Zn(0001)/MgSiN2(100) (β-NaFeO2 structure) stack by ML-r2SCAN+rVV10 (remark: this method failed a lab check) => ideal work of separation 1.37 J/m^2
Si covered by a-Si0.7Ba0.3O1.03N0.44 by ML-r2SCAN with hybrid band edges (remark: a learned potential made the glass; this method failed a lab check) => conduction band offset (Si0.7Ba0.3O1.03N0.44 minus Si) 1.91 eV